Estimates from a network trained on simulations for materials that may not exist

formula, symmetry, method, Debye temperature [K]
CaSrGe2Al2, R-3, ML-r²SCAN, 359